Estimates, from a fitted model

Columns: ML-estimated Debye characteristic temperature [K]; ML-estimated melting point T_m [kelvins]; ML-estimated rigidity modulus [GPa]
NdCu2P3: 351 1400 53
W$_5$GeB$_2$ (I4/mcm): 404 2600 153
InMo$_3$Be$_3$: 476 1800 106
Al$_5$Si$_2$: 456 860 36.4
Zn$_2$Si (Fm$\bar{3}$m): 404 980 49.1
Ni$_{0.05}$Ir$_{0.95}$: 393 2400 194
CuYSb2: 223 1400 26.5
Ni$_3$S$_{1.08}$Se$_{0.92}$ (R32): 354 1300 51
BaNb$_7$Cu$_3$B$_{14}$: 677 2400 158
PrCoSb4: 264 1300 43.7
CaRh2SeO6: 360 1400 41.1
Cu$_5$Sn$_8$: 236 700 29.2
Ti2.988Sn0.996Fe0.006Ru0.014: 306 1700 46.3
S$_{1.21}$Se$_{0.04}$Ge: 235 790 15.3
Ir$_{0.558}$Pd$_{0.372}$Te$_2$: 201 1300 30.4
Ce(SiOs)$_2$: 300 2300 78